Machine-learning estimates, not calculations

Formula; Method; Remark; Work of separation [J m⁻²]
La4Ti3O12(10-14)/LiOH(001) stack; ML-predicted r2SCAN+rVV10; -; 0.64
LuRh2(111)/MgBe2N2(0001) stack; ML-predicted r2SCAN+rVV10; this method failed a lab check: work of separation; 1.93
InSe(0001) (P6_3/mmc)/SrGd2O4(001) stack; ML-predicted r2SCAN+rVV10; -; 0.33
NbPd3(001)/SrBi2Ta2O9(100) stack; ML-predicted r2SCAN+rVV10; this method failed a lab check: work of separation; 3.24